# ML estimates for materials that may not exist

Calculations on MgNiMnF6 [P-31c] with ML-r²SCAN+U yield an average electron effective mass of 19.8 m_e.

Calculations on AgMn2InSe4 [I-42m] with ML-r²SCAN+rVV10 and HSE06 yield a clamped-ion dielectric permittivity ε(∞) of 6.14.

With ML-r²SCAN+rVV10, we obtain for a-As11Ge48Si41 (remark: a learned potential made the glass) a formation energy E_f of 0.15 eV/atom.

With ML-DFT-r2SCAN, we obtain for KCo3Os4O12 [Im-3] a formation enthalpy of -1.10 eV/atom.

Calculations on copper containing dissolved magnesium at 900 kelvin with ML-DFT-r2SCAN yield a free energy of solute segregation to grain boundaries of -0.44 eV.

With ML-HSEsol, we obtain for YCsBr2Cl2 [Cmmm] a predicted band gap of 5.20 eV.

Calculations on CeSbTe3 [R-3m] with ML-r²SCAN+D4 yield a predicted band gap of 0.42 eV.

Calculations on Zr9Pt7Al14 [Fm-3m] with ML-DFT-r2SCAN (remark: without LO-TO splitting) yield a highest phonon wavenumber at q = 0 (without LO–TO splitting) of 381 cm^-1.

Calculations on the Si(Al) defect in Al2CS [P-4m2] (growth conditions most conducive to defect formation) with ML-r²SCAN with HSE06 band edges (remark: further charges may be stable) yield a formation energy ΔE_f with the Fermi level at the center of the bandgap of -0.07 eV.

Calculations on vacancy-mediated Tl self-diffusion in GdMgAl8Tl2Ag2 [P4/mmm] (path: the easiest) with ML-r²SCAN on a learned potential's paths yield a diffusion barrier of 0.92 eV.

Calculations on a-Ga0.74Nb0.26O1.76 with ML-DFT-r2SCAN (remark: a learned potential made the glass) yield an ε_s of 13.3.

Calculations on Y3NbO7 [R-3m] with ML-DFT-HSE06 yield a clamped-ion dielectric permittivity ε(∞) of 4.21.

With ML-r²SCAN with HSE06 band edges, we obtain for the NbPtSi/4H-SiC(0001) metal-semiconductor junction (remark: this method failed a lab check) an electron Schottky barrier of 1.58 eV.

With ML-DFT-r2SCAN, we obtain for La5ZnAl4 [P4/mmm] a formation enthalpy of -0.36 eV/atom.

With ML-DFT-HSE06, we obtain for MgLaScS4 [Imma] a predicted band gap of 2.61 eV.

With ML-r²SCAN with HSE06 band edges, we obtain for the V(Ga) defect in Ba7CaGa2Si3O25 [P-1] (growth conditions most conducive to defect formation) (remark: further charges may be stable) a formation energy ΔE_f with the Fermi level at the center of the bandgap of 0.83 eV.

With ML-r²SCAN+rVV10 with HSE06 band edges, we obtain for P-4m2 HgCdTe2(001) [zincblende (100)] on R-3 Ba2BiSbO6(11-20) a barrier height for holes going from HgCdTe2 to Ba2BiSbO6 of 1.05 eV.

With ML-r²SCAN+rVV10, we obtain for amorphous Zn64La21W15 oxide (remark: a learned potential made the glass) a ρ of 6.23 g/cm^3.

Calculations on amorphous Sn81Zn19 oxide with ML-r²SCAN with HSE06's shift (remark: a learned potential made the glass; this method failed a lab check) yield a predicted E_g (Tauc) of 2.14 eV.

With ML-r²SCAN+rVV10, we obtain for a (100) slab of Nb3Fe2 [P4/mmm] a γ_surf of 2.79 J m⁻².

With ML-r²SCAN, from the Fermi surface, we obtain for LuBeGe [P-6m2] a direction-averaged plasma frequency of 4.92 eV.

Calculations on Sr16Ag8PdPt3 [C2/m] with ML-DFT-r2SCAN yield a plasma frequency ω_p of 2.25 eV.

Calculations on Fm-3m Co(100) on P4/nmm PrOCl(001) with ML-r²SCAN+rVV10 with HSE06 band edges (remark: this method failed a lab check; 4f levels left out) yield an electron Schottky barrier of 1.88 eV.

Calculations on a (100) slab of Au3Sn2Ge3P6 [I-43m] (from the bulk band edges) with ML-DFT-r2SCAN yield an ionisation energy of 4.74 eV.

With ML-DFT-r2SCAN, we obtain for LiAcBe3AlH13 [C222_1] an ε_∞ (r2SCAN) of 3.42.

With ML-DFT-r2SCAN, we obtain for In3SbTe2 [Immm] a room-temperature resistivity of 18.2 μΩ·cm.

Calculations on the PbZrxSn1−xO3 (x = 0.25)/NaSbO3 interface on SrTiO3(001) with an ML model of a dielectric-dependent hybrid + spin-orbit coupling (remark: this method failed a lab check) yield a barrier height for electrons going from PbZr0.25Sn0.75O3 to NaSbO3 of -1.54 eV.

With ML-DFT-r2SCAN, we obtain for a (11-1) slab of Ag5Si2S7 [Cc] a r2SCAN E_ad(H2O) of -0.67 eV.

Calculations on the SrxCa1−xHfO3 (x = 0.5)/AgNbO3 interface on LaAlO3(001) with an ML model of a dielectric-dependent hybrid + spin-orbit coupling (remark: this method failed a lab check) yield a barrier height for holes going from Sr0.5Ca0.5HfO3 to AgNbO3 of -1.36 eV.

With ML-DFT-HSE06, we obtain for SrCaSb2S4F2 [P2_1] a predicted band gap of 1.69 eV.

With ML-r²SCAN+rVV10, we obtain for 1L BiOBr on an Al(100) electrode an ideal work of separation (unrelaxed) of 0.26 J m⁻².

With ML-r²SCAN+rVV10, we obtain for Sr2Ag4SBi3 [P-4m2] a plasma frequency ω_p of 3.57 eV.